Predictions of a model fitted to DFT for real and hypothetical materials

ML-r2SCAN meta-GGA run on (11-20) Co₃Mn₂Si surface (space group R-3m) finished: specific surface energy = 2.25 J/m2
ML-HSE06 hybrid DFT run on MnCuPd₂O₆ (space group C2) finished: estimated E_gap = 1.45 eV
ML-r²SCAN with HSE06 band edges run on NbPt₂ contact on InP(110) (remark: this method failed a lab check) finished: Schottky barrier Φn = 0.36 eV
ML-r2SCAN meta-GGA run on MgNi2In2 (space group Pmmn) finished: ωp = 5.58 eV